Values estimated by a neural network for possibly hypothetical materials (not first-principles results)

Task: estimate the ML model of a dielectric-dependent hybrid + spin-orbit coupling result for the LaAlxSc1−xO3 (x = 0.5)/NaSbO3 heterojunction, (001) orientation, at the in-plane lattice constant of BaSnO3 (remark: this method failed a lab check).
Answer: hole barrier from the first layer into the second 0.33 eV

Q: What does ML-DFT-PBEsol give for the (131) facet of tantalum telluride (Ta5Te8) (space group C2/m, No. 12)?
A: The work function is 4.62 eV.

Task: estimate the ML-r2SCAN+rVV10 with HSE06 band edges result for the rhombohedral Bi2Se3(0001)/fluorite CaF2(111) heterojunction.
Answer: valence offset (film less substrate) 3.74 eV

Q: What does ML-DFT (r2SCAN) give for the (100) surface of SrAu3Al4 (space group Fm-3m)?
A: The work function is 3.63 eV.

Task: estimate the ML-DFT (r2SCAN) result for the (100) surface of Fe8Al (space group I4/mmm).
Answer: adsorption energy of H by r2SCAN -0.66 eV

Task: estimate the ML-r2SCAN+rVV10 result for strontium lead selenide (Sr5PbSe6) (space group C2/m, No. 12).
Answer: hole mass 1.82 m_e

Task: estimate the ML-r2SCAN+rVV10 result for potassium iron chloride (K3FeCl6) (space group P2_1/c, No. 14).
Answer: predicted band gap 1.77 eV

Task: estimate the ML-DFT (r2SCAN) result for the (10-10) facet of yttrium tungsten rhenium carbide (YW2Re2C4) (space group P6_3mc, No. 186).
Answer: work function 3.91 eV

Q: What does ML-DFT (r2SCAN) give for Sm2C2O7 (space group P21/c)?
A: The shear modulus is 49 GPa.

Task: estimate the ML-r2SCAN+rVV10 result for a Tl(0001) coating on MgWO4(010) (wolframite structure) (remark: this method failed a lab check).
Answer: work of separation 0.40 J/m²

Task: estimate the ML-hybrid DFT (HSE06) result for Pb2SnSBr4 (space group Cmcm, No. 63).
Answer: predicted band gap 2.36 eV

Q: What does ML-DFT (r2SCAN) give for the (10-12) facet of technetium tin nitride (TcSnN2) (space group P6_3/mmc, No. 194)?
A: The work function is 4.40 eV.

Task: estimate the ML-hybrid DFT (HSE06) result for NaNO3 (space group P-1, No. 2).
Answer: predicted band gap 5.27 eV

Q: What does ML-r2SCAN with HSE06 band edges give for a N dopant on an O site in silver magnesium tungsten oxide (AgMg2WO6) (space group P2_1/c, No. 14) (in the growth regime where the defect forms most readily) (remark: further charges may be stable)?
A: The formation energy with Fermi level in mid gap is 4.17 eV.

Q: What does ML-DFT (r2SCAN) give for amorphous Y50Ge50 oxynitride with 35% N (remark: a learned potential made the glass)?
A: The formation energy is -2.27 eV/atom.

Task: estimate the ML-DFT (r2SCAN) result for a-SiO2/a-HfO2 (Rh oxide layer) (remark: a learned potential made the glass; this method failed a lab check; the HfO2 is largely crystalline).
Answer: threshold shift -0.359 V